| crystal | symmetry | system | method | ionisation energy [eV] |
|---|---|---|---|---|
| monoclinic ZnIn4As4Te(010) surface | Cc, no. 9 | from the bulk band edges | ML-r²SCAN | 5.1 |